Estimated by a model fitted to DFT

compound	symmetry	case	theory	remark	transition level below conduction band (+2/+1) [eV]
monoclinic HfO2	P21/c, #14	defect pair of a vacant hafnium site and a manganese interstitial	surrogate HSE06	shallow levels aren't counted	4.01